Neural-network predictions for materials that may not exist

We ran ML-r²SCAN on CaRhGe in P4/nmm and found that its interband ε2 at 1.25 eV is 20.
We ran ML-r²SCAN on SrPtGa₁₁ in C2/m and found that its interband ε2 at 1.25 eV is 63.
We ran ML-r²SCAN on Gd3ScRh8 in R3m and found that its interband ε2 at 1.25 eV is 52.
When Sc₂GaAs in Cmcm is calculated with ML-r²SCAN, the interband ε2 at 1.25 eV is 14.